Surrogate-model predictions

Within estimated HSE06, a titanium atom occupying a gallium site next to zinc replacing a gallium atom in crystalline InGaZnO4, with Ga and Zn ordered in rows is found to have an association energy for Ti_Ga(+1) + Zn_Ga(0) → Ti_Ga–Zn_Ga(+1) of 0.14 eV. The 1NN complex of Si substituting for In with one Ca atom in place of a host In atom in cubic In2O3 was studied in ML-estimated HSE06, where its equilibrium binding energy at the conduction band's bottom equals 0.67 eV. Within surrogate HSE06, C occupying one As site and interstitial Fe on neighbouring sites in zinc-blende GaAs (F-43m) is found to have a binding energy associated with C_As(-1) + Fe_i(0) → C_As–Fe_i(-1) of 0.15 eV. Within surrogate HSE06, Sc on Al's site next to interstitial Cr in w-AlN is found to have a binding energy (positive if they attract) (Fermi level at the valence band's top) of 0.16 eV. A nearest-neighbor pair of a C_i interstitial and arsenic on the sulfur site in 2H-WS2 (P63/mmc) was studied in surrogate HSE06, where its reaction energy gain for As_S(-1) + C_i(+1) → As_S–C_i(0) equals 1.12 eV. A nearest-neighbor pair of a Co_i interstitial and substitutional W on the Al sublattice in rhombohedral LaAlO3 was studied in ML-predicted HSE06, where its energy released by the reaction W_Al(+3) + Co_i(+2) → W_Al–Co_i(+5) equals -0.92 eV. Within estimated HSE06, the Cu_i-Ni_i complex in MgO (Fm-3m) is found to have a pair binding energy at total charge +4 of -1.3 eV. Within surrogate HSE06, As in place of one O atom paired with Ta replacing a Hf atom in monoclinic HfO2 (P21/c) is found to have a binding energy (positive if they attract) (As_O(+5) + Ta_Hf(+1) → As_O–Ta_Hf(+6)) of -0.94 eV. The F_i defect with Ta substituting for In as its nearest neighbour in zinc-blende InP (F-43m) was studied in estimated HSE06, where its binding energy of the 0 complex equals 0.58 eV. The Ga monovacancy next to In occupying one Ga site in zinc-blende GaP was studied in ML-estimated HSE06, where its E_B (neutral) equals 0.15 eV. Within ML-estimated HSE06, Ga on Ge's site next to interstitial O in diamond-cubic Ge is found to have an energy lowering upon pairing, Ga_Ge(-1) + O_i(0) → Ga_Ge–O_i(-1) of 0.12 eV. An extra Mn atom between lattice sites and the Sr-on-Zr substitution side by side in monoclinic ZrO2 was studied in ML-estimated HSE06, where its neutral-state association energy equals 4.83 eV. Within surrogate HSE06, Ba in place of one Zr atom paired with substitutional Te on the O sublattice in HfZrO4 (Pc) (an ordered alloy) is found to have a pair binding energy for a Fermi level at mid-gap of 0.65 eV. Within estimated HSE06, Nb at a site normally held by Si next to substitutional C on the Si site in quartz (SiO2) (P3221) is found to have a binding energy with the Fermi level at the conduction band's bottom of 1.28 eV. Au on C's site next to Au on C's site in 4H-SiC was studied in ML-estimated HSE06, where its neutral-state association energy equals 1.32 eV. Within ML-predicted HSE06, F on O's site next to Ta on Al's site in θ-Al2O3 (C2/m) is found to have a complex binding energy, F_O(+1) + Ta_Al(+1) → F_O–Ta_Al(+2) of -0.51 eV. An interstitial Cl atom next to the Ta_Ce substitutional defect in ceria (CeO2) (Fm-3m) was studied in estimated HSE06, where its binding energy (positive if they attract) (Ta_Ce(+1) + Cl_i(+1) → Ta_Ce–Cl_i(+2)) equals 0.52 eV. Substitutional F on the O sublattice next to N on the O site in wurtzite ZnO (P63mc) was studied in ML-HSE06, where its stabilization energy of the pair in F_O(+1) + N_O(-1) → F_O–N_O(0) equals 0.58 eV. Within ML-predicted HSE06, Zn substituting for Be paired with an extra, interstitial Na atom in wurtzite BeO is found to have a binding energy (positive if they attract) (between neutral defects) of 1.2 eV. Within ML-HSE06, a single La atom replacing Ga as a nearest neighbour of an extra O atom between lattice sites in monoclinic Ga2O3 is found to have a pair binding energy (La_Ga(+1) + O_i(+1) → La_Ga–O_i(+2)) of 0.54 eV. Within ML-predicted HSE06, a complex of B at an Al site and a P_Al substitution in cubic AlAs is found to have a stabilization energy of the pair in B_Al(0) + P_Al(0) → B_Al–P_Al(0) of 0.21 eV. The Ta_Ga-Be_i complex in wurtzite GaN was studied in ML-predicted HSE06, where its reaction energy gain for Ta_Ga(+2) + Be_i(+2) → Ta_Ga–Be_i(+4) equals -1.7 eV. Nb on the La sublattice immediately neighbouring the P-on-La substitution in hexagonal La2O3 was studied in surrogate HSE06, where its equilibrium binding energy at the conduction band's bottom equals 0.49 eV. An Al_Ge substitution paired with a Mg atom occupying a Ge site in alpha-quartz GeO2 was studied in surrogate HSE06, where its charge-conserving binding energy for Al_Ge(0) + Mg_Ge(+1) → Al_Ge–Mg_Ge(+1) equals 1.68 eV.